At the ML-r²SCAN with HSE06 band edges level, the AlGaN2(10-10)/PdSb2 interface (remark: this method failed a lab check) shows an n-type Schottky barrier of 1.97 eV.
According to ML-DFT-r2SCAN, tetragonal TaTi3N4 (space group I4/mmm) has a formation energy from the elements of -1.73 eV atom⁻¹.
At the ML-r²SCAN with hybrid band edges level, 4H-SiC covered by Pr0.9Si0.1O0.94N0.4 (remark: a learned potential made the glass; this method failed a lab check; 4f levels left out) shows a conduction-band offset ΔEc (Pr0.9Si0.1O0.94N0.4 minus 4H-SiC) of -0.15 eV.
According to ML-r²SCAN+rVV10, Pd(111) on Nb-ended Nb2AlC(0001) (211 MAX structure) (remark: this method failed a lab check) has a W_sep of 5.54 J m⁻².